Estimates, from a fitted model

For each compound: ML-estimated index n; ML-estimated E_g [eV]
TbPH5CO7 (P-1) 1.58, 6.45
KGd(WS4)2 2.56, 2.04
Ba0.74La0.26FeO2.9 2.22, 1.55
Ag3ClN2O6 1.85, 3.20
Ag2Cl4H2HgO 1.87, 3.00
Na5MnSnCl3O5 1.71, 2.58
H6I2N2Zn 1.78, 4.17
Cd4H4O9Zn3 1.88, 3.06
Ba0.175Mn0.1638Cd0.1092Sn0.552F2 1.67, 4.13
CdSeO4 (cadmium selenate) 1.79, 4.09
B2BrH6NaO6 1.55, 6.13
EuHCl0.92O0.08 2.09, 2.28